crystal	space group	functional	largest principal value of ωp [eV]
Tc6TaMo	Amm2	ML-r2SCAN	6.74
La5Ni2Si	I4/mcm	ML-r2SCAN	2.38
TiTaCo	Pmmm	ML-r2SCAN	4.12
TiNbAs2	P-3m1	ML-r2SCAN	3.30